## CsSb3O8 in C2/c
ML-DFT (r2SCAN) results
low-frequency dielectric constant: 9.5

## BaCu₃V₂O₈(OH)₂ in R3̄m, No. 166
ML-r2SCAN+U results
effective hole mass: 5.7 m₀

## amorphous Hf₀.₉Sr₀.₁O₁.₉ on a gallium nitride substrate
ML-r2SCAN with hybrid band edges results
remark: a learned potential made the glass; this method failed a lab check
ΔEc (barrier for electrons): 1.97 eV

## amorphous (Zr₀.₈₇Hf₀.₀₈Ge₀.₀₅)O₂
ML-r2SCAN+rVV10 results
remark: a learned potential made the glass
E: 139 GPa